Neural-network predictions for real and hypothetical materials

melt-quenched amorphous 77.3SiO2·14.7Y2O3·8Al2O3 by ML-r²SCAN with HSE06's shift (remark: a learned potential made the glass; this method failed a lab check) -> predicted Tauc gap 6.56 eV